# Properties predicted by machine learning for materials that may not exist

ML-HSE06 run on YScO4H2 (R-3m) finished: electronic polarizability = 8.5 Å³ per formula unit
ML-r2SCAN run on CoDySb2 (No. 129) finished: lowest free-carrier plasma energy = 2.10 eV
ML-r2SCAN+rVV10 run on ordered GaTe0.75Se0.25 (No. 194) finished: effective hole mass parallel to the ab plane = 0.76 mₑ
ML-r2SCAN run on PRuV2 (No. 194) finished: ħω_p (max) = 4.06 eV